Estimated by a model fitted to DFT

CaF2 (Fm-3m), La_int carrying total charge +3, fluorite-type / ML-r2SCAN / activation energy for migration: 2.85 eV
BN (F-43m), Pt_i in the +2 charge state, zinc-blende / ML-estimated r2SCAN / hopping barrier for long-range diffusion: 2.39 eV
rock-salt ZrN, Nb_Zr with a neighbouring V_Zr / ML-estimated r2SCAN / migration barrier: 4.43 eV
YF3 (Pnma), Pd(i)^0, orthorhombic / estimated r2SCAN / migration enthalpy: 0.77 eV
Cu2O (Pn-3m), interstitial Co atom, q = +2, cuprite / estimated r2SCAN / diffusion barrier: 0.58 eV
GaAs (F-43m), Ba(i) in charge state +2, zinc-blende / ML-predicted r2SCAN / kinetic barrier to long-range diffusion: 1.35 eV
BAs (F-43m), vacancy-mediated Ca diffusion, zinc-blende, on B's site, paired with a vacancy of B, charge -4 / ML-r2SCAN / activation energy for migration: 3.72 eV
SiO2 (P3221), migration of interstitial boron, α-quartz, charge +1 / ML-estimated HSE06 / hopping barrier for long-range diffusion: 1.56 eV
SnO (P4/nmm), migration of interstitial Pd, tetragonal, charge 0 / surrogate HSE06 / kinetic barrier to long-range diffusion: 0.7 eV
C (Fd-3m), Te on the C site paired with a C vacancy in charge state +1, diamond-cubic / ML-predicted r2SCAN / activation energy for migration: 10.55 eV
GaP, vacancy-mediated Cu_Ga (V_Ga partner), q = -5, zinc-blende / surrogate r2SCAN / migration barrier: 1.93 eV
CoSi2 (Fm-3m), O hopping via vacancies, fluorite-type, on Si's site, paired with a vacancy of Si / surrogate r2SCAN / migration barrier: 1.93 eV
GeO2, As(i)(+3), rutile / surrogate HSE06 / migration barrier: 2.12 eV
GaSb (F-43m), mobile interstitial Lu, q = +1, zinc-blende / surrogate r2SCAN / migration barrier: 1.32 eV
Si3N4 (P63/m), Sc migration by the interstitial mechanism, β-phase, charge +3 / ML-estimated r2SCAN / long-range migration barrier: 0.3 eV
AlAs (F-43m), diffusing Ta interstitials carrying total charge +3, zinc-blende / ML-predicted r2SCAN / migration barrier: 1.7 eV
Al2O3 (C2/m), Cl_O + V_O complex with charge -1, θ-phase / estimated r2SCAN / rate-limiting migration barrier: 4.67 eV
SiC (P63mc), Co migration by the interstitial mechanism, 4H, charge +1 / ML-predicted r2SCAN / activation energy for migration: 2.23 eV
In2O3 (Ia-3), Co in interstitial configuration carrying total charge +1, bixbyite / ML-r2SCAN / migration energy: 0.91 eV
Ge, -1 state of Cl substituting Ge and migrating via a Ge vacancy, diamond-cubic / ML-estimated r2SCAN / energy barrier for diffusion (excluding formation): 1.6 eV
rhombohedral YOF, Ti interstitial with charge +2 / ML-predicted r2SCAN / kinetic barrier to long-range diffusion: 1.83 eV
anatase TiO2, Co_i carrying total charge +2 / ML-HSE06 / migration enthalpy: 0.76 eV
CdTe, vacancy-assisted Sn on Cd sites (with V_Cd) [-2], zinc-blende / estimated r2SCAN / hopping barrier for long-range diffusion: 1.36 eV
hafnon, HfSiO4, Y_int in the +1 charge state / ML-predicted r2SCAN / kinetic barrier to long-range diffusion: 0.38 eV